Estimates, from a fitted model

compound | ML-estimated elastic constant C44 [GPa]
F is 1.66
CSe is 2.08
In0.31Sn0.69Te is 16.2
Mn0.4Fe0.6O is 55
BaKCl3 is 7.2
Na3CsCr2O8 is 15.9
KY2F7 is 32.5
Co1.82Cr0.18Mn0.03S3O12 is 39.3
CuTe4 is 22.1
GaFeNi2 is 113
BaAs is 20.1
Dy9HfNi21Ge2B6 is 67
Co6.32Sn0.64Ge0.16Rh0.88 (space group Pm-3m, no. 221) is 109
Al7Ni3 (space group Im-3m) is 67
NdEuGa4 is 45.0
Ca0.75Mn2.25Al2Mo3O12 is 79